Machine-learning estimates, not calculations

ML-estimated r2SCAN+rVV10 gives P-31c Ti₆O (10-10) grown on Pmmn Cu₃Ge (100) a work of separation of 3.38 J/m².
ML-estimated r2SCAN+rVV10 predicts that Pm-3m NbIr₃ (110) grown on Cmcm DyCl₃ (010) (remark: this method failed a lab check: work of separation) has a work of separation of 1.05 J/m².
ML-estimated r2SCAN+rVV10 gives P6₃/mmc Pt₂Si₃ (0001) grown on Fm-3m Ni (111) a work of separation of 4.03 J/m².
ML-estimated r2SCAN+rVV10 gives Fm-3m MgS (100) grown on R-3 ZnGeO₃ (0001) a work of separation of 0.61 J/m².